Calculated results with some random noise added

* monoclinic HfO2, vacant Hf site as a nearest neighbour of F substituting for O: approximate HSE06 (remark: the host may rearrange around F_O–v_Hf(+1); the host may rearrange around v_Hf(0)) binding energy (positive if they attract) (F_O(+1) + v_Hf(0) → F_O–v_Hf(+1)) -0.09 eV
* monoclinic ZrO2, O interstitial beside Ti replacing a Zr atom: approximate HSE06 depth of the 0/-2 level below the CBM 2.79 eV